# Output of a DFT surrogate for known or invented materials (not simulated directly)

[ML-r²SCAN] UMgSn2O6 in P21/c, No. 14: elastic constant C66 = 40.8 GPa
[ML-r²SCAN] RuLaBa2O6 in Fm-3m, No. 225: mean acoustic wave velocity = 3.25 km s⁻¹